Estimates from a network trained on simulations for real and hypothetical materials.

| crystal | method | remark | effective work function [eV] |
|---|---|---|---|
| a-ZrO2–crystalline Nb3Mo interface | ML-DFT-r2SCAN | a learned potential made the glass; this method failed a lab check | 3.72 |
| a-HfO2–crystalline Bi3PbC4 interface, interfacial oxygen 4.5 nm⁻² | ML-DFT-r2SCAN | a learned potential made the glass; this method failed a lab check | 4.49 |
| CoIr on amorphous HfO2 with 2 O/nm² between them | ML-DFT-r2SCAN | a learned potential made the glass; this method failed a lab check | 4.93 |
| a-Al2O3–Hf3Re interface | ML-DFT-r2SCAN | a learned potential made the glass; this method failed a lab check | 3.62 |
| a-Al2O3–Cu3Ru interface | ML-DFT-r2SCAN | a learned potential made the glass; this method failed a lab check | 4.15 |
| a-ZrO2–GaSi interface, interfacial oxygen 4.5 nm⁻² | ML-DFT-r2SCAN | a learned potential made the glass; this method failed a lab check | 3.97 |
| crystalline Ta3NbN4 on amorphous HfO2 | ML-DFT-r2SCAN | a learned potential made the glass; this method failed a lab check | 4.62 |
| largely disordered CaTi on amorphous ZrO2 | ML-DFT-r2SCAN | a learned potential made the glass; this method failed a lab check | 3.52 |
| crystalline Mo3NbN4 on amorphous HfO2 | ML-DFT-r2SCAN | a learned potential made the glass; this method failed a lab check | 3.87 |
| a-SiO2–crystalline Nb3Ca interface | ML-DFT-r2SCAN | a learned potential made the glass; this method failed a lab check | 3.13 |
| Zr3Ba on amorphous Al2O3 | ML-DFT-r2SCAN | a learned potential made the glass; this method failed a lab check | 3.27 |
| a-HfO2–GaW interface | ML-DFT-r2SCAN | a learned potential made the glass; this method failed a lab check | 3.94 |
| a-HfO2–largely disordered Tl3Ni interface | ML-DFT-r2SCAN | a learned potential made the glass; this method failed a lab check | 3.91 |
| a-HfO2–TaTi interface, interfacial oxygen 7 nm⁻² | ML-DFT-r2SCAN | a learned potential made the glass; this method failed a lab check | 3.71 |
| a-SiO2–Al3V interface | ML-DFT-r2SCAN | a learned potential made the glass; this method failed a lab check | 3.96 |
| crystalline HfWC2 on amorphous HfSiO4 | ML-DFT-r2SCAN | a learned potential made the glass; this method failed a lab check | 4.25 |
| a-HfSiO4–Zr3Rh interface | ML-DFT-r2SCAN | a learned potential made the glass; this method failed a lab check | 3.90 |
| a-HfO2–LaNb interface | ML-DFT-r2SCAN | a learned potential made the glass; this method failed a lab check | 3.30 |
| a-Al2O3–crystalline TaTiC2 interface | ML-DFT-r2SCAN | a learned potential made the glass; this method failed a lab check | 3.95 |
| a-HfO2–Lu3Pt interface | ML-DFT-r2SCAN | a learned potential made the glass; this method failed a lab check | 3.28 |
| a-HfSiO4–Mo3Co interface | ML-DFT-r2SCAN | a learned potential made the glass; this method failed a lab check | 4.19 |
| a-HfO2–Ag3Y interface | ML-DFT-r2SCAN | a learned potential made the glass; this method failed a lab check | 3.48 |
| a-HfO2–Ir3Pd interface | ML-DFT-r2SCAN | a learned potential made the glass; this method failed a lab check | 4.75 |
| a-HfO2–largely disordered HfIr interface | ML-DFT-r2SCAN | a learned potential made the glass; this method failed a lab check | 3.76 |
| largely disordered Ag3Ru on amorphous Al2O3 | ML-DFT-r2SCAN | a learned potential made the glass; this method failed a lab check | 4.45 |
| a-ZrO2–crystalline TaCaN2 interface | ML-DFT-r2SCAN | a learned potential made the glass; this method failed a lab check | 3.51 |
| a-HfO2–crystalline TiWN2 interface, interfacial oxygen 4.5 nm⁻² | ML-DFT-r2SCAN | a learned potential made the glass; this method failed a lab check | 4.89 |
| AlZn on amorphous HfO2 | ML-DFT-r2SCAN | a learned potential made the glass; this method failed a lab check | 3.49 |
| a-Al2O3–largely disordered Pt3La interface | ML-DFT-r2SCAN | a learned potential made the glass; this method failed a lab check | 4.17 |
| crystalline MoZnC2 on amorphous HfO2 | ML-DFT-r2SCAN | a learned potential made the glass; this method failed a lab check | 4.01 |
| a-Al2O3–largely disordered PdSr interface | ML-DFT-r2SCAN | a learned potential made the glass; this method failed a lab check | 3.23 |
| a-Al2O3–crystalline Ir3RuN4 interface, interfacial oxygen 4.5 nm⁻² | ML-DFT-r2SCAN | a learned potential made the glass; this method failed a lab check | 5.58 |